Estimated by a model fitted to DFT

Q: What does ML-estimated r2SCAN+rVV10 give for a W5Si3(110) [I4/mcm]/In(110) [I4/mmm] junction?
A: The work of separation W_sep is 2.38 J/m^2.

Task: estimate the ML-estimated r2SCAN+rVV10 result for a Co(111) [Fm-3m]/SrF2(111) [Fm-3m] junction (remark: this method failed a lab check: work of separation).
Answer: work of separation W_sep 0.45 J/m^2

Q: What does ML-estimated r2SCAN+rVV10 give for a Nb5Te4(110) [I4/m]/Hf2Te(001) [C2/m] junction?
A: The work of separation W_sep is 1.29 J/m^2.

Q: What does ML-estimated r2SCAN+rVV10 give for a NiMnSb(110) [F-43m]/Cr2AlC(0001) [P6_3/mmc] junction?
A: The work of separation W_sep is 3.78 J/m^2.

Task: estimate the ML-estimated r2SCAN+rVV10 result for a LaMg3(110) [Fm-3m]/RbH(110) [Fm-3m] junction (remark: this method failed a lab check: work of separation).
Answer: work of separation W_sep 0.66 J/m^2

Q: What does ML-estimated r2SCAN+rVV10 give for a Co(100) [Fm-3m]/ZrTe3(001) [P2_1/m] junction?
A: The work of separation W_sep is 1.46 J/m^2.

Task: estimate the ML-estimated r2SCAN+rVV10 result for a Ta(100) [Im-3m]/Ca4P2O(001) [I4/mmm] junction (remark: this method failed a lab check: work of separation).
Answer: work of separation W_sep 1.32 J/m^2

Q: What does ML-estimated r2SCAN+rVV10 give for an Y2C(0001) [R-3m]/LuNbO4(110) [C2/c] junction (remark: this method failed a lab check: work of separation)?
A: The work of separation W_sep is 1.38 J/m^2.